A fitted model's guesses for real and hypothetical materials (not calculations).

- Mo(110) (Im-3m)/Si3Ge(112) (P-4m2) [diamond structure (110)] interface, coincidence cell 4: ML-r²SCAN+rVV10 with HSE06 band edges (remark: this method failed a lab check) barrier height ΦBn 0.34 eV
- monolayer phosphorene on Rh(100): ML-r²SCAN+rVV10 with HSE06 band edges (remark: this method failed a lab check) barrier height ΦBn 0.38 eV
- amorphous Si0.53Zr0.47OxNy (N/(N+O) = 0.41): ML-r²SCAN+rVV10 (remark: a learned potential made the glass) per-atom formation energy -2.42 eV per atom
- Ir(111)/LaGaO3(010) (orthorhombic perovskite structure): ML-r²SCAN+rVV10 (remark: this method failed a lab check) W_sep 2.09 J m-2